{"formula": "film of orthorhombic CaAg (001) on cubic indium arsenide (110)", "xc": "ML-r2SCAN+rVV10 with HSE06 band edges", "remark": "this method failed a lab check", "electron barrier [eV]": -0.40}
{"formula": "film of hexagonal BaAg₅ (0001) on rhombohedral GST124 (0001)", "xc": "ML-r2SCAN+rVV10 with HSE06 band edges", "remark": "this method failed a lab check", "electron barrier [eV]": -0.12}
{"formula": "film of L12 VRh₃ (111) on orthorhombic magnesium heptaboride (011)", "xc": "ML-r2SCAN+rVV10 with HSE06 band edges", "remark": "this method failed a lab check", "electron barrier [eV]": 1.15}
{"formula": "film of orthorhombic ditungsten carbide (010) on fluorite thorium dioxide (110)", "xc": "ML-r2SCAN+rVV10 with HSE06 band edges", "remark": "this method failed a lab check", "electron barrier [eV]": 1.80}
{"formula": "film of fcc aluminum (111) on orthorhombic lanthanum yttrium oxide (110), coincidence cell 3", "xc": "ML-r2SCAN+rVV10 with HSE06 band edges", "remark": "this method failed a lab check", "electron barrier [eV]": 2.35}
{"formula": "film of hexagonal Pm (0001) on cubic potassium bromide (100)", "xc": "ML-r2SCAN+rVV10 with HSE06 band edges", "remark": "this method failed a lab check; 4f levels left out", "electron barrier [eV]": 0.66}
{"formula": "film of C40 niobium digermanide (10-10) on orthorhombic SrCaGe (001)", "xc": "ML-r2SCAN+rVV10 with HSE06 band edges", "remark": "this method failed a lab check", "electron barrier [eV]": 0.57}
{"formula": "Pm-3m ScRh3(100) on Fm-3m KCl(100)", "xc": "ML-r2SCAN+rVV10 with HSE06 band edges", "remark": "this method failed a lab check", "electron barrier [eV]": 1.75}
{"formula": "film of cubic niobium-germanium (100) on cubic ScPdSb (100)", "xc": "ML-r2SCAN+rVV10 with HSE06 band edges", "remark": "this method failed a lab check", "electron barrier [eV]": 0.47}
{"formula": "film of fcc gold (111) on orthorhombic SrGa₂Te₄ (010)", "xc": "ML-r2SCAN+rVV10 with HSE06 band edges", "remark": "this method failed a lab check", "electron barrier [eV]": 0.21}
{"formula": "Fd-3m NdMg2(110) on F-43m BeSe(110)", "xc": "ML-r2SCAN+rVV10 with HSE06 band edges", "remark": "this method failed a lab check; 4f levels left out", "electron barrier [eV]": 1.15}
{"formula": "film of bcc sodium (110) on cubic potassium bromide (100)", "xc": "ML-r2SCAN+rVV10 with HSE06 band edges", "remark": "this method failed a lab check", "electron barrier [eV]": 0.85}
{"formula": "film of orthorhombic FeAl₆ (001) on orthorhombic lanthanum yttrium oxide (001)", "xc": "ML-r2SCAN+rVV10 with HSE06 band edges", "remark": "this method failed a lab check", "electron barrier [eV]": 2.18}
{"formula": "film of tetragonal niobium arsenide (001) on cuprite cuprous oxide (110)", "xc": "ML-r2SCAN+rVV10 with HSE06 band edges", "remark": "this method failed a lab check", "electron barrier [eV]": 0.66}
{"formula": "Fm-3m LaH2(110) on P42/mnm SnO2(110), fit 3", "xc": "ML-r2SCAN+rVV10 with HSE06 band edges", "remark": "this method failed a lab check", "electron barrier [eV]": -0.59}
{"formula": "film of trigonal tantalum hemicarbide (0001) on grossite calcium dialuminate (110)", "xc": "ML-r2SCAN+rVV10 with HSE06 band edges", "remark": "this method failed a lab check", "electron barrier [eV]": 1.45}
{"formula": "film of cubic V₃Sb (110) on tetragonal AlInAs₂ (100) [zincblende (110)]", "xc": "ML-r2SCAN+rVV10 with HSE06 band edges", "remark": "this method failed a lab check", "electron barrier [eV]": 0.60}
{"formula": "film of fcc gold (100) on tetragonal Sr₄As₂O (001)", "xc": "ML-r2SCAN+rVV10 with HSE06 band edges", "remark": "this method failed a lab check", "electron barrier [eV]": 0.72}
{"formula": "film of cubic Sc₃InN (100) on rhombohedral lanthanum aluminate (10-14)", "xc": "ML-r2SCAN+rVV10 with HSE06 band edges", "remark": "this method failed a lab check", "electron barrier [eV]": 0.80}
{"formula": "film of cubic SrTl (100) on monoclinic zinc pyrovanadate (021)", "xc": "ML-r2SCAN+rVV10 with HSE06 band edges", "remark": "this method failed a lab check", "electron barrier [eV]": 0.22}
{"formula": "film of cubic AuZn (111) on chalcopyrite copper aluminum ditelluride (110)", "xc": "ML-r2SCAN+rVV10 with HSE06 band edges", "remark": "this method failed a lab check", "electron barrier [eV]": 1.49}
{"formula": "film of hexagonal aluminum diboride (0001) on trigonal BaMg₂P₂ (0001)", "xc": "ML-r2SCAN+rVV10 with HSE06 band edges", "remark": "this method failed a lab check", "electron barrier [eV]": 0.92}
{"formula": "film of pyrite-type palladium diantimonide (110) on orthorhombic AlInN₂ (010) [wurtzite (10-10)]", "xc": "ML-r2SCAN+rVV10 with HSE06 band edges", "remark": "this method failed a lab check", "electron barrier [eV]": 0.70}
{"formula": "film of orthorhombic YGe₃ (010) on cubic calcium selenide (100)", "xc": "ML-r2SCAN+rVV10 with HSE06 band edges", "remark": "this method failed a lab check", "electron barrier [eV]": 0.35}
{"formula": "P63/mmc Ti(0001) on Pmn21 AgCd2GaS4(100)", "xc": "ML-r2SCAN+rVV10 with HSE06 band edges", "remark": "this method failed a lab check", "electron barrier [eV]": 0.16}
{"formula": "film of marcasite-type nickel diantimonide (010) on cubic copper tantalum selenide (110), coincidence cell 2", "xc": "ML-r2SCAN+rVV10 with HSE06 band edges", "remark": "this method failed a lab check", "electron barrier [eV]": 1.43}
{"formula": "film of α2-Ti₃Al (0001) on tetragonal InGaSb₂ (100) [zincblende (110)]", "xc": "ML-r2SCAN+rVV10 with HSE06 band edges", "remark": "this method failed a lab check", "electron barrier [eV]": -0.16}
{"formula": "film of cubic iron rhodium (100) on cubic boron arsenide (110)", "xc": "ML-r2SCAN+rVV10 with HSE06 band edges", "remark": "this method failed a lab check", "electron barrier [eV]": 1.38}
{"formula": "film of trigonal Ti₃O (0001) on orthorhombic La₃TaO₇ (110)", "xc": "ML-r2SCAN+rVV10 with HSE06 band edges", "remark": "this method failed a lab check", "electron barrier [eV]": 1.08}
{"formula": "film of bcc tantalum (110) on orthorhombic silver copper sulfide (010)", "xc": "ML-r2SCAN+rVV10 with HSE06 band edges", "remark": "this method failed a lab check", "electron barrier [eV]": 0.44}
{"formula": "film of fcc silver (110) on rhombohedral sodium bifluoride (01-12)", "xc": "ML-r2SCAN+rVV10 with HSE06 band edges", "remark": "this method failed a lab check", "electron barrier [eV]": 3.03}
{"formula": "P63/mmc Tc(10-10) on C2/c Nb2O5(100)", "xc": "ML-r2SCAN+rVV10 with HSE06 band edges", "remark": "this method failed a lab check", "electron barrier [eV]": 0.45}